| compound | method | ideal work of separation (unrelaxed) [J/m2] |
|---|---|---|
| monolayer HfSe2 on RuAl(110) | ML-r2SCAN+rVV10 | 1.2 |
| monolayer PdSe2 on ZrC(100) | ML-r2SCAN+rVV10 | 1.3 |
| Cu3Au(111)/single-layer Sb2Te3 | ML-r2SCAN+rVV10 | 1.0 |
| RuAl(110)/single-layer PtSe2 | ML-r2SCAN+rVV10 | 1.8 |